Surrogate-model predictions for materials that may not exist (not simulated directly).

Si9Te3Ir2Pd2 [R-3] by ML-r²SCAN+rVV10 => ħω_p 2.00 eV
InAu11Ca [C2/m] by ML-r2SCAN meta-GGA => ħω_p 5.19 eV
Rh3Ni3S8 [R-3m] by ML-r2SCAN meta-GGA => ħω_p 2.06 eV
Y2Au4Al [C2/m] by ML-r2SCAN meta-GGA => ħω_p 3.94 eV
Sc6La2RhPt [Fm-3m] by ML-r2SCAN meta-GGA => ħω_p 2.30 eV
Ni8GeSe5 [R3m] by ML-r2SCAN meta-GGA => ħω_p 2.69 eV
Y2LiAgP2 [P-6m2] by ML-r2SCAN meta-GGA => ħω_p 2.07 eV
Ga3Eu [Pm-3m] by ML-r2SCAN meta-GGA => ħω_p 4.78 eV
Zr2SiSn2B [P2] by ML-r²SCAN, from the Fermi surface => mean intraband plasma frequency 4.05 eV
ordered Sr0.5Ca0.5Au [P4/mmm] by ML-r2SCAN meta-GGA => ħω_p 5.93 eV
Ru2ZrSc3 [P4/mmm] by ML-r2SCAN meta-GGA => ħω_p 4.36 eV
BaAlGe3 [I4mm] by ML-r2SCAN meta-GGA => ħω_p 5.81 eV
Fe2PtNi [P4/mmm] by ML-r2SCAN meta-GGA => ħω_p 6.66 eV
Ba6Ag5In [Immm] by ML-r2SCAN meta-GGA => ħω_p 3.19 eV
Ga2RhNiPa [P-62m] by ML-r2SCAN meta-GGA => ħω_p 3.28 eV
Au6Pd2Zr [C2/m] by ML-r2SCAN meta-GGA => ħω_p 4.20 eV
As2AlAg [P4/mmm] by ML-r2SCAN meta-GGA => ħω_p 6.44 eV
NiV2Ge [P4/mmm] by ML-r2SCAN meta-GGA => ħω_p 3.82 eV
La2CO [R-3m] by ML-r2SCAN meta-GGA => ħω_p 0.79 eV
Pd2Ir3CoZn4 [P4/mmm] by ML-r2SCAN meta-GGA => ħω_p 4.67 eV
Ga5CuY [P4/mmm] by ML-r2SCAN meta-GGA => ħω_p 6.34 eV
Li6MnTi5 [Immm] by ML-r2SCAN meta-GGA => ħω_p 2.14 eV
AgBTi6S12 [C2/m] by ML-r2SCAN meta-GGA => ħω_p 1.91 eV
Ga3Fe7 [C2/m] by ML-r2SCAN meta-GGA => ħω_p 5.05 eV